Predictions of a model fitted to DFT for possibly hypothetical materials (not first-principles results).

- amorphous As24S11Te65: ML-r2SCAN with HSE06's shift (remark: a learned potential made the glass; this method failed a lab check) estimated Tauc gap 0.7 eV
- Rb2Pb(SeO3)2 (R-3m): ML-r²SCAN hole effective mass mp* 3.2 m_e